ML-r²SCAN predicts that monoclinic MgIr2Cu in C2/m has a plasma frequency of 5.36 eV.